This document contains no calculations or measurements, only machine-learned estimates of what each named method would give. Some random noise has been added.

The surrogate DFT (r2SCAN) prediction for the interfacial segregation energy of one fluorine atom in an interstitial position where YB₂ meets Si (001) (remark: an idealized interface) is -2.59 eV.
The binding energy (energy released when two neutral defects form a neutral pair) for a single S vacancy and an added sulfur atom on top of the layer in adjacent positions in the WS₂ monolayer lattice, according to surrogate hybrid DFT (HSE06), is 4.4 eV.
Checked the surrogate hybrid DFT (HSE06) association energy (neutral defects, energy released on pairing) for the (Sb$_\text{Si}$ + O$_\text{Si}$) complex in zinc-blende SiGe (ordered alloy phase) and got 0.5 eV.
Our surrogate DFT (r2SCAN) estimate of the interfacial work of separation for the Ni (111)/Ga₂O₃ (0001) (corundum structure) junction incorporating boron at 4.7 atoms per nm² (remark: not checked against measurements) is 2.6 J/m2.
